Calculated results with some random noise added

| compound | system | theory | remark | energy released by the reaction Sc_Hf(0) + Sc_Hf(+1) → Sc_Hf–Sc_Hf(+1) [eV] |
|---|---|---|---|---|
| monoclinic HfO2 | nearest-neighbor pair of scandium replacing a hafnium atom and scandium on the hafnium site | approximate HSE06 | the host may rearrange around Sc_Hf–Sc_Hf(+1); the host may rearrange around Sc_Hf(+1) | 1.43 |